To the reader: each result here is what a machine-learned model estimates the named functional would give, not a calculation or measurement. Some random noise has been added.

Note on the dopant-decorated vacancy ZnS2V in silicon: full dissociation energy (cost of separating the cluster into a vacancy and individual dopants, all neutral) with surrogate HSE06 is about 7.2 eV.
Based on surrogate HSE06, the binding energy for neutral pair from neutral constituents (> 0 is attractive) for Ge on Si's site next to Re on Si's site in diamond cubic Si (Fd-3m) is estimated at 0.4 eV.
The surrogate HSE06 functional places the binding energy (positive if they attract) (between neutral defects) for Ca(Y)-Cu(i) in cubic yttrium oxide at 5.0 eV.
Based on surrogate HSE06, the binding energy for neutral pair from neutral constituents (positive = bound) for Sb on Si's site next to interstitial Pd in diamond cubic Si (Fd-3m) is estimated at 0.48 eV.
For a vacancy of O next to Mg on Si's site in Si2N2O (Cmc21), we find the surrogate HSE06 E<sub>bind</sub> (neutral pair from neutral constituents, > 0 is attractive) to be 3.4 eV.
For a single Hf interstitial sitting between the HfGe (FeB type) film and the Si (001) surface (remark: an idealized interface), the surrogate r²SCAN best-site segregation energy is about -3.7 eV.
The surrogate r2SCAN+rVV10 number for the relaxed separation work (lower of the values for leaving the impurity on the film or on the substrate) of the Ga (010)/Sr-terminated SrVO3 (001) interface after the addition of 6.9e14 H atoms per square centimetre (remark: this method has passed no lab check, and failed one on pairs that react) is 0.7 J m-2.
Surrogate r²SCAN bulk-to-interface segregation energy for interstitial Mn at the plane of contact between Pd5B2 (relaxed from COD 1525620) and Si (111) (remark: an idealized interface): -1.60 eV.
